Si₂Ta₅ in C2/c, (5 1 0) slab by ML-r2SCAN+rVV10 -> WF 4.32 eV
Al₃Cu₄Ni₅Pd₅ in P4/mmm, (0 0 1) slab by ML-r²SCAN -> WF 4.66 eV
AuLuSi in P6̄m2, (101̄0) slab by ML-r²SCAN -> WF 3.31 eV
Hf₇N₈ in P1̄, (1 2 0) slab by ML-r²SCAN -> WF 2.19 eV
Ag₉GdSb₄Sn₂ in P6₃/mmc, (0001) slab by ML-r²SCAN -> WF 4.34 eV
Ga₄Sc₅ in P4/mmm, (1 1 4) slab by ML-r²SCAN -> WF 3.72 eV
CrTa4S8 in P63/mmc, (10-10) surface by ML-r2SCAN+rVV10 -> WF 4.50 eV
bcc rhenium, (4 1 1) slab by ML-r²SCAN -> WF 4.58 eV